Machine-learning estimates, not calculations

{"formula": "3C-SiC", "sg": "F-43m", "case": "interstitial Cl next to interstitial Cu", "xc": "surrogate hybrid DFT (HSE06)", "remark": "shallow levels aren't counted", "(2+/0) CTL above the VBM [eV]": 1.47}
{"formula": "polar orthorhombic HfO2", "sg": "Pca21, #29", "case": "nitrogen substituting for oxygen paired with potassium at an interstitial site", "xc": "ML-predicted hybrid DFT (HSE06)", "remark": "shallow levels aren't counted", "(4+/2+) CTL above the VBM [eV]": 1.5}